Estimates for ideal, clean interfaces

compound, functional, remark, result
monoclinic AlWO4(20-1) on orthorhombic Sr2In2O5(100), surrogate r²SCAN+rVV10, -, ideal work of separation (W_sep) 1.51 J m-2
Au(001) on a Zr-terminated ZrB2(0001) substrate, surrogate r²SCAN+rVV10, "this method has passed no lab check, and failed one on pairs that react", separation work 4.3 J m-2
4H-CdBr2(0001) on orthorhombic YCuS2(001), surrogate r²SCAN+rVV10, -, ideal work of separation (W_sep) 0.22 J m-2
Pm-3m TmTl(110) on Fm-3m HgPo(110), surrogate r²SCAN+rVV10, -, ideal work of separation (W_sep) 1.94 J m-2